# Machine-learning estimates for real and hypothetical materials (not simulated directly)

diamond(110) contacted by RuZn3 | ML-r2SCAN with HSE06 band edges (remark: this method failed a lab check) | electron Schottky barrier 4.32 eV
Pb2InTaO6 (lead indium tantalum oxide) (space group C2/m), Ta_In center, at the chemical potential limit most favorable to the defect | ML-r2SCAN with HSE06 band edges (remark: further charges may be stable) | formation energy ΔEf with the Fermi level at the center of the bandgap -0.96 eV
Zn5NiPd2Rh2 (space group C2/m) | ML-r2SCAN | G 62 GPa
amorphous B0.9Ga0.1O1.5 on 4H-SiC | ML-r2SCAN with hybrid band edges (remark: a learned potential made the glass; this method failed a lab check) | CBM of B0.9Ga0.1O1.5 relative to 4H-SiC 2.95 eV